- Li2O6TaV (P4mm, No. 99): ML-r2SCAN static dielectric constant 20.7
- Na6MgCl8 (Fm-3m): ML-r2SCAN and r2SCAN+rVV10 electronic permittivity 2.39
- YPt3B (P4mm), (201) surface: ML-r2SCAN surface energy 1.59 J/m2
- Ga6Ge18Se7S69 glass (at.%): an ML model of a learned potential density 2.56 g/cm³
- (Al2O3)0.27(SrO)0.54(La2O3)0.19 glass: ML-r2SCAN+rVV10 (remark: a learned potential made the glass) formation energy -3.35 eV/atom
- AgCuPaTe3 (Cmcm), (100) surface, from the bulk band edges: ML-r2SCAN ionization energy 4.76 eV
- Cl2GeTe (10-1) (P21/m, No. 11): ML-r2SCAN+rVV10 ionization energy 6.34 eV
- CNSc2 (R-3m, No. 166): ML-r2SCAN formation energy -1.25 eV/atom
- YGaPo2As4Os (P1): ML-r2SCAN+rVV10 mean electron effective mass 0.256 m_e
- Cs9O21Os4 (010) (P1, No. 1): ML-r2SCAN ionization energy 4.19 eV
- HfSn–InAs(110) interface: ML-r2SCAN with HSE06 band edges (remark: this method failed a lab check) electron barrier -0.56 eV
- crystalline PdN gate electrode on ZrO2: ML-r2SCAN (remark: a learned potential made the glass; this method failed a lab check) effective work function 4.48 eV